Calculated results with some random noise added

## baddeleyite-type HfO2, F on O's site next to a vacancy of O
approximate HSE06 results
binding energy (attraction positive) for F_O(0) + v_O(-1) → F_O–v_O(-1): 0.17 eV